## AgBi2Se3Cl (P21/m)
ML-r²SCAN results
hole eff. mass: 0.6 m0